Estimated by a model fitted to DFT

{"formula": "VTc (110) [Pm-3m]/NbIr (100) [P4/mmm] stack", "xc": "ML-predicted r²SCAN+rVV10", "ideal work of separation [J/m²]": 5.21}
{"formula": "La (111) [Fm-3m]/Pt2Ge (10-11) [P-62m] stack", "xc": "ML-predicted r²SCAN+rVV10", "ideal work of separation [J/m²]": 3.91}
{"formula": "NbAu2 (10-10) [P6/mmm]/ThGe (100) [Fm-3m] stack", "xc": "ML-predicted r²SCAN+rVV10", "ideal work of separation [J/m²]": 3.07}
{"formula": "LaCuO3 (11-20) [R-3c]/CaSnO3 (100) [Pnma] stack", "xc": "ML-predicted r²SCAN+rVV10", "remark": "this method failed a lab check: work of separation", "ideal work of separation [J/m²]": 2.68}
{"formula": "I4/mmm WSi2(110) on Pm-3m BaMoO3(100)", "xc": "ML-predicted r²SCAN+rVV10", "ideal work of separation [J/m²]": 2.33}
{"formula": "TiGe2 (010) [Fddd]/Ti2InN (0001) [P63/mmc] stack", "xc": "ML-predicted r²SCAN+rVV10", "ideal work of separation [J/m²]": 3.71}
{"formula": "TbMg (100) [Pm-3m]/CaI2 (0001) [P-3m1] stack", "xc": "ML-predicted r²SCAN+rVV10", "remark": "this method failed a lab check: work of separation", "ideal work of separation [J/m²]": 0.59}
{"formula": "TiSi2 (021) [Cmcm]/LuRh2 (100) [Fd-3m] stack", "xc": "ML-predicted r²SCAN+rVV10", "ideal work of separation [J/m²]": 3.96}